# Output of a DFT surrogate for real and hypothetical materials

50.4In$_{2}$O$_{3}$·39.1SnO$_{2}$·10.5GeO$_{2}$ glass by ML-r2SCAN (remark: a learned potential made the glass) -> ε$_{s}$ 15.4
glassy Co$_{70}$Si$_{6}$B$_{24}$ by ML-r2SCAN (remark: a learned potential made the glass) -> energy of formation -0.03 eV atom⁻¹